Every entry in this file is a machine-learned estimate of what the listed functional would return, not a calculated or measured result. Some random noise has been added.

The ML-predicted HSE result for the binding energy Eb (> 0 is attractive) for neutral pair from neutral constituents of substitutional ruthenium on the silicon site adjacent to substitutional calcium on the silicon site (Ru_Si–Ca_Si) in zinc-blende Si₀.₅Ge₀.₅ (an ordered alloy) is 0.74 eV.
Based on ML-predicted HSE, the pair binding energy (neutral defects, positive means attraction) for a substitutional Cl atom neighboring a substitutional Sb atom in silicon is estimated at about 1.2 eV.
ML-predicted HSE total association energy (energy released when the vacancy and all dopants come together, all species neutral) for a vacant site bordered by one Sn and three Al in substitutional positions in Ge: about 2.5 eV.
The entry for a vacancy of Ge next to interstitial S in diamond-cubic Ge (Fd-3m) records the ML-predicted HSE E_bind (neutral defects, positive if bound) as about 2.79 eV.
We report the ML-predicted HSE interstitial trapping energy for a monovacancy with two B substituted in its first shell in diamond-cubic germanium with the Fe interstitial attached (remark: all defects neutral) as 4.0 eV.
Modelling a F-on-Si substitution paired with a Ta-on-Si substitution in zinc blende Si0.5Ge0.5 (#216, an ordered alloy) with ML-predicted HSE, one finds that the binding energy (positive if they attract) (between neutral defects) is 2.4 eV.
